Machine-learning estimates, not calculations

| formula | theory | remark | work of separation [J/m²] |
|---|---|---|---|
| Pt (111) on top of Rb2SnCl6 (100) | estimated r2SCAN+rVV10 | this method failed a lab check: work of separation | 0.4 |
| Ti3Al (10-10) on top of MgV2O6 (10-1) | estimated r2SCAN+rVV10 | this method failed a lab check: work of separation | 3.8 |
| Fm-3m Xe(111) on Cmc21 Ag5SbS4(110) | estimated r2SCAN+rVV10 | - | 0.2 |
| ZrC (100) on top of Sn (101) | estimated r2SCAN+rVV10 | - | 1.5 |